compound & space group & method & remark & estimated bandgap [eV] \\
\hline
Ho$_2$PSe & Cm & ML-HSE06 & 4f levels left out & 0.00 \\
Au$_2$S$_3$ & Cmc2$_1$ & ML-HSE06+D3 & - & 1.35 \\